Source of all values: a machine-learned model estimating the named method's output, not calculations or measurements. Some random noise has been added.

The surrogate r2SCAN value of the relaxed interfacial work of separation for a layer of NiAl(110) on a substrate of YF3(010) (β-YF3 structure) with 0.50 ML of B sandwiched between them (remark: not checked against measurements) is 0.0 J/m².
Note on an overlayer of Au(111) on rhombohedral trifluoride-type AlF3(11-20) with 5.1e14 atoms/cm² of B at the buried interface (remark: this method failed a lab check: a work of adhesion's change between two substrates): relaxed adhesion energy (work per area to split the interface, minimized over which surface keeps the impurity) with surrogate r2SCAN+rVV10 is 0.28 J/m².
Note on the TiAl(101)-on-AlF3(01-12) (rhombohedral trifluoride structure) interface carrying H at 0.30 monolayer coverage (remark: this method failed a lab check: a work of adhesion's change between two substrates): work of separation after relaxation with surrogate r2SCAN+rVV10 is 0.6 J/m2.
[surrogate r2SCAN] The relaxed work of separation for the Sn(100)/tugarinovite-type MoO2(-101) junction incorporating C at a coverage of 1/3 ML (remark: not checked against measurements) is about 0.0 J/m².
Entry for In(101) bonded to TiSi-ended Mn5Si3-type Ti5Si3(0001) with F at 2.8 atoms per nm² in between (remark: this method has passed no lab check, and failed one on pairs that react): surrogate r2SCAN+rVV10 work of adhesion (energy per area to part the interface into relaxed surfaces, leaving the impurity where the energy is lower) = about 1.2 J/m².
